{"compound": "KRbZrSe3", "space_group": "#15", "method": "ML-r2SCAN + spin-orbit coupling", "SOC-induced conduction-band spin splitting [meV]": 0}
{"compound": "Bi2SnO5", "space_group": "#63", "method": "ML-r2SCAN + spin-orbit coupling", "SOC-induced conduction-band spin splitting [meV]": 0}
{"compound": "BaCdOTe", "space_group": "#1", "method": "ML-r2SCAN + spin-orbit coupling", "SOC-induced conduction-band spin splitting [meV]": 2}
{"compound": "CaMg8Cd7Te16", "space_group": "P41", "method": "ML-r2SCAN + spin-orbit coupling", "SOC-induced conduction-band spin splitting [meV]": 0}
{"compound": "C8H12Cl3Ru5Os", "space_group": "#15", "method": "ML-r2SCAN + spin-orbit coupling", "SOC-induced conduction-band spin splitting [meV]": 0}
{"compound": "Ba3WS4O2", "space_group": "#115", "method": "ML-r2SCAN + spin-orbit coupling", "SOC-induced conduction-band spin splitting [meV]": 0}
{"compound": "SmAlH6", "space_group": "#166", "method": "ML-r2SCAN + spin-orbit coupling", "SOC-induced conduction-band spin splitting [meV]": 0}
{"compound": "TlSbSiO5", "space_group": "R-3", "method": "ML-r2SCAN + spin-orbit coupling", "SOC-induced conduction-band spin splitting [meV]": 0}
{"compound": "Ca4Ta2O9", "space_group": "C2/c", "method": "ML-r2SCAN + spin-orbit coupling", "SOC-induced conduction-band spin splitting [meV]": 0}
{"compound": "HgGaAlSe3S", "space_group": "P1", "method": "ML-r2SCAN + spin-orbit coupling", "SOC-induced conduction-band spin splitting [meV]": 0}
{"compound": "Tl2Te3O7", "space_group": "#2", "method": "ML-r2SCAN + spin-orbit coupling", "SOC-induced conduction-band spin splitting [meV]": 0}
{"compound": "RbAl2O2(AsO4)", "space_group": "#15", "method": "ML-r2SCAN + spin-orbit coupling", "SOC-induced conduction-band spin splitting [meV]": 0}
{"compound": "C4H9Li2UNO9", "space_group": "C2/m", "method": "ML-r2SCAN + spin-orbit coupling", "SOC-induced conduction-band spin splitting [meV]": 0}
{"compound": "RbLiZrF6", "space_group": "P-31c", "method": "ML-r2SCAN + spin-orbit coupling", "SOC-induced conduction-band spin splitting [meV]": 0}
{"compound": "Sr4Mn3SnO12", "space_group": "#166", "method": "ML-r2SCAN + spin-orbit coupling", "SOC-induced conduction-band spin splitting [meV]": 0}
{"compound": "CsK3(NO3)4", "space_group": "#155", "method": "ML-r2SCAN + spin-orbit coupling", "SOC-induced conduction-band spin splitting [meV]": 0}